Zn4TlP3 (space group R-3m), (01-12) surface plane / ML-RPBE / adsorption energy of OH calculated with the RPBE functional: 0.06 eV
SrCa2S3 (space group P-3m1), (0001) surface / an ML model of the study of adsorption in HSE06 (starting from r²SCAN's structures) / ΔE_H* (HSE06): 1.00 eV